Machine-learning estimates, not calculations

Within surrogate HSE06, a nearest-neighbor pair of Zr on the Y site and a C atom occupying an O site in bixbyite Y2O3 (remark: shallow levels aren't counted) is found to have a ε(+5/+3) measured down from the conduction band edge of 3.28 eV.
Within estimated hybrid DFT (HSE06), a pair made of a single vacancy and a vanadium interstitial defect in diamond (C) is found to have a binding energy (positive if they attract) (v_C(-2) + vanadium_i(0) → v_C–vanadium_i(-2)) of 7.7 eV.
In on Sr's site next to interstitial C in tetragonal SrTiO3 (I4/mcm) was studied in ML-estimated HSE06, where its charge-conserving binding energy for In_Sr(+1) + C_i(0) → In_Sr–C_i(+1) equals 0.72 eV.
Within estimated HSE06, Hf on O's site next to N on O's site in baddeleyite-type HfO2 is found to have a binding energy when E_F lies at the host's own trapped hole's level of -3.79 eV.
The 1NN complex of Be at a site normally held by Si with a single Ti atom replacing Si in beta-Si3N4 was studied in ML-HSE06 (remark: shallow levels aren't counted), where its E(-1/-2) − E_VBM equals 1.36 eV.
Within ML-predicted HSE06, Li at a site normally held by Ga as a nearest neighbour of Mn occupying one Ga site in β-Ga2O3 is found to have a stabilization energy of the pair in Li_Ga(+1) + Mn_Ga(+1) → Li_Ga–Mn_Ga(+2) of 0.3 eV.
Within ML-HSE06, P substituting Ge and migrating via a Ge vacancy [+1] in germanium is found to have a rate-limiting migration barrier of 1.53 eV.
Within surrogate HSE06, Fe on Al's site next to Ti on Al's site in rhombohedral LaAlO3 (R-3c) (remark: shallow levels aren't counted) is found to have an energy of the +1/0 transition above the valence band top of 3.3 eV.
Within surrogate HSE06, interstitial F next to interstitial H in BN (F-43m) (remark: shallow levels aren't counted) is found to have a position of the 0/-2 level above the VBM of 5.18 eV.
Substitutional Mo on the Si site paired with one Bi atom in place of a host Si atom at nearest-neighbour distance in silicon was studied in ML-predicted HSE06 (remark: shallow levels aren't counted), where its thermodynamic +2/+1 level above the valence band equals 0.21 eV.
Within ML-predicted HSE06, an I atom occupying an O site beside C at a La site in hexagonal La2O3 (P-3m1) is found to have a binding energy (positive if they attract) (between neutral defects) of 3.74 eV.
Ni on In moving with a neighbouring V_In carrying total charge +4 in bixbyite In2O3 was studied in ML-estimated r2SCAN, where its rate-limiting migration barrier equals 2.77 eV.
The Mn_Zn–V_Zn complex carrying total charge 0 in ZnSe (zinc-blende) was studied in ML-predicted r2SCAN, where its kinetic barrier to long-range diffusion equals 1.52 eV.
Interstitial Cu adjacent to interstitial vanadium in alpha-quartz SiO2 was studied in estimated HSE06, where its binding energy of the complex for Cu_i^{1+} + vanadium_i^{0} -> (Cu_i-vanadium_i)^{1+} (positive = bound) equals 1.24 eV.
Within ML-predicted HSE06, a vacancy on the O sublattice next to one Ca atom in place of a host Ti atom in anatase TiO2 (I41/amd) is found to have a binding energy (positive if they attract) (Ca_Ti(0) + v_O(+2) → Ca_Ti–v_O(+2)) of 0.2 eV.
Lu migration by the vacancy mechanism in MgO (Fm-3m) (rock-salt, on Mg's site, paired with a vacancy of Mg, charge -1) was studied in ML-predicted r2SCAN, where its rate-limiting migration barrier equals 3.1 eV.
A complex of lanthanum at a zirconium site and tungsten replacing a zirconium atom in monoclinic ZrO2 was studied in ML-predicted HSE06, where its binding energy when E_F lies at the host's own trapped hole's level equals 0.08 eV.
Sb in place of one Sc atom next to a C atom at an interstitial site in bixbyite Sc2O3 was studied in ML-estimated HSE06, where its reaction energy gain for Sb_Sc(0) + C_i(+1) → Sb_Sc–C_i(+1) equals 1.3 eV.
A complex of an interstitial vanadium atom and an interstitial K atom in 2H-tungsten disulfide (P6$_3$/mmc) was studied in estimated HSE06, where its binding energy (Fermi level at the valence band maximum, energy cost of separating the pair) equals -0.95 eV.
Ta on Si's site next to interstitial Cl in sinoite (Si2N2O) was studied in surrogate HSE06 (remark: shallow levels aren't counted), where its CBM-referenced depth of ε(+2/+1) equals 5.48 eV.
Re on Ga's site next to Ta on Zn's site in InGaZnO4 (P2/m) (an ordered alloy) was studied in ML-estimated HSE06 (remark: shallow levels aren't counted), where its energy of the +4/+3 transition above the valence band top equals 1.74 eV.
Within ML-HSE06, La at a Ge site paired with the Si vacancy in SiGe, ordered as zinc blende (the real alloy is random) is found to have a pair binding energy at total charge +1 of 2.46 eV.
Li replacing a Ga atom next to Y substituting for Ga in wurtzite GaN (P63mc) was studied in ML-predicted HSE06 (remark: shallow levels aren't counted), where its thermodynamic charge transition level (-1/-2) from the valence band equals 1.25 eV.
The Mn_Sn substitutional defect paired with Zn occupying one Sn site at nearest-neighbour distance in rutile SnO2 was studied in ML-HSE06 (remark: shallow levels aren't counted), where its transition level below conduction band (+2/+1) equals 2.77 eV.